A fitted model's guesses for real and hypothetical materials (not simulated directly)

Q: What does ML-r²SCAN give for a-Al2O3 with a crystalline CuTa metal gate, with 4.5 interfacial O atoms per nm² (remark: a learned potential made the glass; this method failed a lab check)?
A: The effective metal work function is 4.35 eV.

Task: estimate the ML-HSE06 result for TlIn3Se5 (thallium indium selenide) (space group C2/m, No. 12).
Answer: high-frequency dielectric constant ε_∞ 7.76

Task: estimate the ML-r²SCAN with HSE06 band edges result for La on Ca's site in Ca2Ti3O8 (space group C2/m) (in the growth that favours it most) (remark: further charges may be stable).
Answer: defect formation energy with E_F halfway between the VBM and CBM -1.49 eV

Task: estimate the ML-r²SCAN result for CaLa9Sc2 (space group P4/mmm).
Answer: E_f 0.06 eV atom⁻¹

Task: estimate the ML-DD-r²SCANH with spin-orbit coupling result for LaInSeS2 (space group Pnma, No. 62).
Answer: predicted band-gap energy 1.98 eV

Task: estimate the ML-r²SCAN+rVV10 result for Y3HoTl4Si2Te2O18 (10-12) (space group P-31c, No. 163) (from the bulk band edges) (remark: 4f levels left out).
Answer: E_vac − E_VBM 5.88 eV

Q: What does ML-r²SCAN+rVV10 give for Al8IrO14 (aluminum iridium oxide) (space group Pmc21, No. 26)?
A: The incompressibility is 157 GPa.

Q: What does ML-r²SCAN give for Li3AtCl2 (space group Imm2, No. 44)?
A: The G-modulus is 7.6 GPa.

Task: estimate the ML-r²SCAN result for Ba2Ca3Y5Ir3Rh2 (space group P1).
Answer: free-carrier plasma frequency 1.90 eV

Q: What does ML-r²SCAN give for intermetallic Ca5Al2Cu6Pd (space group Immm, No. 71)?
A: The incompressibility is 60 GPa.

Q: What does ML-r²SCAN+rVV10 give for KNbWMoS6 (0001) (space group P-6, No. 174)?
A: The E_vac − E_VBM is 2.42 eV.

Task: estimate the ML-r²SCAN result for Ta2PB (space group I-4m2, No. 119).
Answer: free-carrier plasma frequency 3.44 eV

Task: estimate the ML-r²SCAN+rVV10 result for BaCeCl6 (space group Cc).
Answer: E_f -2.56 eV atom⁻¹

Q: What does ML-r²SCAN give for Pd8AgSn2 (space group Immm)?
A: The predicted band-gap energy is 0.00 eV.

Task: estimate the ML-r²SCAN+rVV10 result for C16H18O6 (space group P-1, No. 2).
Answer: CBM effective mass 5.0 mₑ

Task: estimate the ML-r²SCAN+rVV10 result for Au3Mn2F18 (gold manganese fluoride) (space group P21/c, No. 14) (remark: without LO-TO splitting).
Answer: highest optical phonon frequency at Γ 727 cm-1